Hf2Ni2Ge3 in Cmcm
functional: ML-r2SCAN
solar absorptance α_s (opaque): 46 %

Ta3CrW2C2 in Pmmn
functional: ML-r2SCAN
solar absorptance α_s (opaque): 42 %

Y9Fe2Cu11Ge6Pd3 in R3
functional: ML-r2SCAN
solar absorptance α_s (opaque): 46 %

Zn2Ga6Ni6Ir in C222
functional: ML-r2SCAN
solar absorptance α_s (opaque): 40 %

PdRuPt6 in I4/mmm
functional: ML-r2SCAN
solar absorptance α_s (opaque): 21 %

W2PdAl3 in R-3m
functional: ML-r2SCAN
solar absorptance α_s (opaque): 46 %

Cu2NiPt in Pmmn
functional: ML-r2SCAN
solar absorptance α_s (opaque): 33 %

Ca2PtAl3 in P-6m2
functional: ML-r2SCAN
solar absorptance α_s (opaque): 40 %

Mg4CoIn in Immm
functional: ML-r2SCAN
solar absorptance α_s (opaque): 33 %

Pu9Al2GaSi6Ni in P4mm
functional: ML-r2SCAN
solar absorptance α_s (opaque): 47 %

Ba3Sr2Ca2Zn15 in Imm2
functional: ML-r2SCAN
solar absorptance α_s (opaque): 33 %

Sr2Ca6Hf3ZrPd4 in P3
functional: ML-r2SCAN
solar absorptance α_s (opaque): 43 %

SmRuAsO in P4/nmm
functional: ML-r2SCAN
solar absorptance α_s (opaque): 60 %

TiMn3Co4 in I4/mmm
functional: ML-r2SCAN
solar absorptance α_s (opaque): 44 %

MnPtAu2 in I-4m2
functional: ML-r2SCAN
solar absorptance α_s (opaque): 39 %

Sc2Rh4Ni2B in I4/mmm
functional: ML-r2SCAN
solar absorptance α_s (opaque): 43 %

MnPd8Zn2 in C2/m
functional: ML-r2SCAN
solar absorptance α_s (opaque): 35 %

Sc4CuAu2Sb in R-3m
functional: ML-r2SCAN
solar absorptance α_s (opaque): 49 %

HfAl8CrSi2C in P3m1
functional: ML-r2SCAN
solar absorptance α_s (opaque): 41 %

Ta4C2As in Cmcm
functional: ML-r2SCAN
solar absorptance α_s (opaque): 40 %

Hf6PtC4 in Cmcm
functional: ML-r2SCAN
solar absorptance α_s (opaque): 48 %

Ag2Zn5 in P63/mcm
functional: ML-r2SCAN
solar absorptance α_s (opaque): 24 %

Ca3Ta3PN8 in R-3m
functional: ML-r2SCAN
solar absorptance α_s (opaque): 70 %

La2Ru3Si in Fmmm
functional: ML-r2SCAN
solar absorptance α_s (opaque): 40 %